Estimated by a model fitted to DFT

- monoclinic HfO2 [P21/c], pair made of strontium replacing hafnium and an interstitial sodium atom (Sr_Hf–Na_i): ML-estimated HSE06 binding energy (positive if they attract) (Sr_Hf(+1) + Na_i(+1) → Sr_Hf–Na_i(+2)) 0.09 eV
- 4H-SiC, vacancy-mediated iron diffusion on the carbon sublattice, q = +1: surrogate r2SCAN migration barrier 4.92 eV
- corundum (Al2O3), pair made of tin replacing aluminum and an interstitial beryllium atom (Sn_Al–Be_i): ML-estimated HSE06 binding energy (positive if they attract) (Fermi level at the valence band's top) -0.87 eV
- hexagonal GaN, pair made of magnesium replacing gallium and a vacancy on the gallium sublattice (Mg_Ga–V_Ga): ML-HSE06 binding energy (positive if they attract) (Mg_Ga(-1) + v_Ga(+1) → Mg_Ga–v_Ga(0)) 0.56 eV
- Si-I, pair made of a boron substitutional and a hafnium substitutional (B_Si–Hf_Si): ML-estimated HSE06 binding energy (positive if they attract) (Fermi level at the conduction band's bottom) 0.34 eV
- zircon-type HfSiO4, pair made of strontium replacing silicon and zirconium replacing silicon (Sr_Si–Zr_Si): ML-estimated HSE06 (remark: shallow levels aren't counted) transition level above valence band (+2/+1) 0.66 eV
- diamond-cubic C, vacancy-mediated zirconium diffusion on the carbon sublattice, q = +2: ML-predicted r2SCAN migration barrier 9.52 eV
- monoclinic ZrO2, pair made of arsenic replacing oxygen and a vacancy on the zirconium sublattice (As_O–V_Zr): ML-estimated HSE06 (remark: shallow levels aren't counted) transition level above valence band (+5/+3) 0.98 eV